Surrogate-model predictions

estimated r2SCAN+rVV10 predicts that the tetragonal W2B(101)/trigonal CaMg2Sb2(10-11) interface (remark: this method failed a lab check: work of separation) has an ideal work of separation of 2.07 J/m².
estimated r2SCAN+rVV10 gives the cubic RuSi(100)/wolframite-type ZnWO4(010) interface an ideal work of separation of 1.24 J/m².
estimated r2SCAN+rVV10 gives P63/mmc Pt2B(10-10) on Fm-3m Al(110) an ideal work of separation of 3.36 J/m².
estimated r2SCAN+rVV10 gives Mg(0001) on HfC(110) (rock salt structure) (remark: this method has passed no lab check, and failed one on pairs that react) an ideal work of separation of 2.99 J/m².
estimated r2SCAN+rVV10 gives the cementite-type Cr3C(001)/orthorhombic ZrPtGe(001) interface an ideal work of separation of 4.56 J/m².
estimated r2SCAN+rVV10 predicts that the orthorhombic CaTi2O4(001)/CrSi2-type NbGe2(0001) interface has an ideal work of separation of 1.88 J/m².
estimated r2SCAN+rVV10 predicts that Im-3m Na(100) on Fm-3m Al(110) has an ideal work of separation of 1.01 J/m².
estimated r2SCAN+rVV10 predicts that the CsCl-type PrMg(111)/bct In(101) interface has an ideal work of separation of 2.07 J/m².
estimated r2SCAN+rVV10 gives the tetragonal MnAl(001)/tetragonal Mo2B(101) interface an ideal work of separation of 4.71 J/m².
estimated r2SCAN+rVV10 predicts that the orthorhombic V3B4(110)/orthorhombic SrSn(111) interface has an ideal work of separation of 1.99 J/m².
estimated r2SCAN+rVV10 gives the hexagonal HfB2(0001)/D0a Cu3Al(100) interface an ideal work of separation of 4.24 J/m².
estimated r2SCAN+rVV10 predicts that the cubic YP(100)/orthorhombic ScGe2(010) interface has an ideal work of separation of 1.23 J/m².